These calculated values have been blurred a little, so none is exact.

Next is Al on Ga's site next to Zn on Ga's site in beta-Ga2O3 (C2/m), where approximate PBE0 puts the Eb ((Al_Ga-Zn_Ga)′ from Al_Ga× + Zn_Ga′, positive = bound) at about -0.1 eV.
Turning to the Be–vacancy pair moving on the Al sublattice in Al2O3 (C2/m, #12, θ-phase, -4 charge state) (remark: The guest and the vacancy have formal charges of one sign, so they may repel, and be kept together only by the definition), the approximate HSE06 energy of the highest-lying transition state in which the impurity atom moves amounts to 1.88 eV.
The approximate r2SCAN functional places the energy of the highest-lying transition state in which the impurity atom moves for the N–vacancy pair moving on the C sublattice in SiC (P63mc, #186, 4H, +2 charge state, unpaired electrons: 1) at about 4.7 eV.
Here the Eb ((N_O-Sr_La)•• from N_O••• + Sr_La′, positive = bound) for Sr incorporated on the La sublattice complexed with N incorporated on the O sublattice (Sr_La–N_O) in A-La2O3 (remark: the host may rearrange around N_O–Sr_La(+2); the host may rearrange around N_O(+3); N_O(+3) may not be converged) is given by approximate PBE0 as about 1.15 eV.
What does approximate r2SCAN give for the relative energy of the most stable configuration found at 4.41 Å separation (q = +1, closest pair set to zero) of an O monovacancy complexed with Al incorporated on the Ge sublattice (V_O–Al_Ge) in argutite (GeO2)? about 0.36 eV.
The entry for the As–vacancy pair moving on the Te sublattice in ZnTe (F-43m, #216, zinc-blende, +1 charge state) records the approximate HSE06 energy of the highest-lying transition state in which the impurity atom moves as 2.84 eV.
The entry for a CrN(100)/TiO2(100) (P42/mnm) heterostructure records the approximate r2SCAN+rVV10 with HSE06 band edges valence band offset Ev(CrN) − Ev(TiO2) as about 2.12 eV.
For a bilayer with YOBr on top of GeBi2Te4 (remark: this method failed a lab check: barrier for holes), the approximate r2SCAN+rVV10 with HSE06 band edges valence band offset Ev(GeBi2Te4) − Ev(YOBr) is 2.8 eV.
For reference, the approximate r2SCAN rigid work of separation for a crystalline WYC2/a-ZrO2 stack (remark: a learned potential made the glass) is about 3.8 J/m².
What does approximate HSE06 give for the (0/-) level relative to the valence band maximum of La on Hf's site next to W on Hf's site in HfZrO4 (Pc, an ordered alloy)? about 3.86 eV.
The approximate HSE06 Eb (EF = Ev + Eg/2, positive = bound) for F incorporated on the O sublattice complexed with F incorporated on the O sublattice (F_O–F_O) in cubic Y2O3 (Ia-3, #206) is about -0.9 eV.
System: a crystalline Ta3HfC4/a-Al2O3 stack, with 4.5 O/nm² at the interface (remark: a learned potential made the glass); functional: approximate r2SCAN; rigid work of separation: about 2.52 J/m².
Note on MgAl2S4 on ZrNCl (remark: this method failed a lab check: barrier for holes): valence band offset Ev(ZrNCl) − Ev(MgAl2S4) with approximate r2SCAN+rVV10 with HSE06 band edges is -1.60 eV.
Density functional theory with approximate HSE06 puts the Eb (neutral pair from neutral constituents, positive = bound) for Sc on Mg's site next to Ti on Mg's site in MgO (Fm-3m) at 0.83 eV.
With approximate r2SCAN, the solute-vacancy binding energy (positive = attractive) for Zr migration by the vacancy mechanism in W (Im-3m, bcc, on W's site, paired with a vacancy of W) is about 0.23 eV.
Q: What is the approximate HSE06 Eb (p-type limit, EF = Ev, positive = bound) for Mg incorporated on the Al sublattice complexed with C incorporated on the N sublattice (Mg_Al–C_N) in wurtzite AlN (remark: C_N–Mg_Al(+5) can rearrange into a lower defect; C_N–Mg_Al(+5) may not be converged; C_N(+5) may not be converged)? A: about 2.84 eV.
